Estimates for ideal, clean interfaces

* orthorhombic CaAg(001) with a cubic HoTl(110) overlayer: ML-estimated r2SCAN+rVV10 work of separation 1.6 J/m²
* Pm-3m VRh3(100) on P3221 SiO2(10-10): ML-estimated r2SCAN+rVV10 (remark: this method failed a lab check: work of separation) work of separation 3 J/m²
* Im-3m V(111) on I4/mmm Sr4P2O(101): ML-estimated r2SCAN+rVV10 (remark: this method failed a lab check: work of separation) work of separation 1.8 J/m²
* orthorhombic GaO2H(100) with a cubic BeSe(110) overlayer: ML-estimated r2SCAN+rVV10 work of separation 0.2 J/m²
* Ibam V6Si5(010) on P63/mmc Mg(10-11): ML-estimated r2SCAN+rVV10 work of separation 2.3 J/m²
* tetragonal Cu2CdSnS4(001) with a tetragonal Zr3Si(100) overlayer: ML-estimated r2SCAN+rVV10 (remark: this method failed a lab check: work of separation) work of separation 3 J/m²
* B2 YAg(111) with a trigonal Ti2O(0001) overlayer: ML-estimated r2SCAN+rVV10 work of separation 3 J/m²
* R-3m B6O(01-12) on I41/amd SrCu2O2(100): ML-estimated r2SCAN+rVV10 work of separation 2.5 J/m²
* rhombohedral Ba3As2O8(0001) with a trigonal TiS2(0001) overlayer: ML-estimated r2SCAN+rVV10 work of separation 0.3 J/m²
* orthorhombic FeAl6(100) with a tetragonal Mo3B2(110) overlayer: ML-estimated r2SCAN+rVV10 work of separation 4.2 J/m²
* F-43m InP(110) on I4/m Ba2CaWO6(112): ML-estimated r2SCAN+rVV10 work of separation 0.9 J/m²
* tetragonal AgInSe2(110) with a PuBr3-type DyCl3(010) overlayer: ML-estimated r2SCAN+rVV10 work of separation 0.2 J/m²
* P63/mmc Nb2GaC(0001) on P-31m SrSb2O6(11-20): ML-estimated r2SCAN+rVV10 (remark: this method failed a lab check: work of separation) work of separation 4.5 J/m²
* P3112 V6C5(0001) on P63/mmc Ti2InN(0001): ML-estimated r2SCAN+rVV10 work of separation 6.2 J/m²
* orthorhombic CaSc2O4(001) with a cubic HfN(100) overlayer: ML-estimated r2SCAN+rVV10 (remark: this method failed a lab check: work of separation) work of separation 2 J/m²
* I-42d CuAlS2(110) on Pm-3m RbCaF3(110): ML-estimated r2SCAN+rVV10 work of separation 1 J/m²
* P63/mmc Lu(10-10) on P42/nmc ZrO2(100): ML-estimated r2SCAN+rVV10 (remark: this method failed a lab check: work of separation) work of separation 2.8 J/m²
* tetragonal ZrO2(100) with an orthorhombic AlGaN2(100) [wurtzite (11-20)] overlayer: ML-estimated r2SCAN+rVV10 work of separation 2 J/m²
* trigonal AlPO4(0001) with a β′-TaRu(110) overlayer: ML-estimated r2SCAN+rVV10 (remark: this method failed a lab check: work of separation) work of separation 2 J/m²
* orthorhombic AlInN2(010) [wurtzite (10-10)] with a cubic Ba3SnO(100) overlayer: ML-estimated r2SCAN+rVV10 (remark: this method failed a lab check: work of separation) work of separation 2 J/m²
* α-Ta(100) with an orthorhombic RuB2(001) overlayer: ML-estimated r2SCAN+rVV10 work of separation 4.5 J/m²
* trigonal PtSe2(0001) with a cubic Ni3Ge(111) overlayer: ML-estimated r2SCAN+rVV10 work of separation 1.3 J/m²
* orthorhombic Ru5Si3(010) with a rhombohedral LaCuO3(10-14) overlayer: ML-estimated r2SCAN+rVV10 work of separation 3.5 J/m²
* monoclinic Al2O3(100) with an α-Al(110) overlayer: ML-estimated r2SCAN+rVV10 (remark: this method failed a lab check: work of separation) work of separation 0.5 J/m²
* tetragonal ZnSiAs2(100) with a rock-salt PaN(100) overlayer: ML-estimated r2SCAN+rVV10 (remark: this method failed a lab check: work of separation) work of separation 1.2 J/m²
* Pb(001) on a CdF2(111) (fluorite type) substrate: ML-estimated r2SCAN+rVV10 (remark: this method failed a lab check: a work of adhesion's change between two substrates) work of separation 0.6 J/m²
* cubic CaO(100) with a tetragonal HgI2(001) overlayer: ML-estimated r2SCAN+rVV10 work of separation 0.3 J/m²
* hexagonal Cd(0001) with a hexagonal Ru(10-10) overlayer: ML-estimated r2SCAN+rVV10 work of separation 2.9 J/m²
* Im-3m Li(111) on Fm-3m LaS(100): ML-estimated r2SCAN+rVV10 work of separation 0.8 J/m²
* Cmcm VB(010) on I4/mmm CaO2(001): ML-estimated r2SCAN+rVV10 (remark: this method failed a lab check: work of separation) work of separation 6.6 J/m²
* Fm-3m TbAs(100) on Pnma LaYO3(100): ML-estimated r2SCAN+rVV10 (remark: this method failed a lab check: work of separation) work of separation 1 J/m²
* tetragonal CuGaS2(101) with an α-Al(111) overlayer: ML-estimated r2SCAN+rVV10 (remark: this method failed a lab check: work of separation) work of separation 0.9 J/m²